Crystal  Symmetry  Functional  Remark  Highest-frequency Γ mode without LO–TO splitting [cm-1]
orthorhombic Se4S2N3O9  Pma2, no. 28  ML-r²SCAN+U  without LO-TO splitting  1556
orthorhombic Pu2InAgSnPbO10  Pca21, no. 29  ML-PBEsol+U  without LO-TO splitting  668
FrCr2FeS2O13  P-3m1  ML-r²SCAN+U  without LO-TO splitting  1146
tetragonal Ti2GaSiO6  I41/a, no. 88  ML-DFT-r2SCAN  without LO-TO splitting  915
NdFeOSe2  C2/m  ML-DFT-r2SCAN  without LO-TO splitting  502
triclinic BiTiPaO6  P1, no. 1  ML-DFT-HSE06  without LO-TO splitting  782
Sn2BrF3  C2221  ML-DFT-r2SCAN  without LO-TO splitting  422
orthorhombic Cr2Se  Pnma, no. 62  ML-DFT-r2SCAN  without LO-TO splitting  265
trigonal RaSr7Ta32O88  P312, no. 149  ML-DFT-r2SCAN  without LO-TO splitting  930
hexagonal TlCrCl4  P-62m, no. 189  ML-r²SCAN+U  without LO-TO splitting  364
AuInS2  R-3m  ML-DFT-r2SCAN  without LO-TO splitting  401
orthorhombic Ta4CrW3O16  Cmmm, no. 65  ML-r²SCAN+U  without LO-TO splitting  856